{"compound": "Pd4CoAg5", "space_group": "P4/mmm", "method": "ML-r2SCAN", "energy of formation [eV/atom]": 0.01}
{"compound": "CaSiN2", "space_group": "Pbca", "method": "ML-HSE06", "energy of formation [eV/atom]": -1.31}
{"compound": "Rh2Ni3Hg2", "space_group": "I4mm", "method": "ML-r2SCAN", "energy of formation [eV/atom]": 0.11}
{"compound": "CsAl₂Ga₂Ag₃Te₈", "space_group": "No. 121", "method": "ML-r2SCAN", "energy of formation [eV/atom]": -0.50}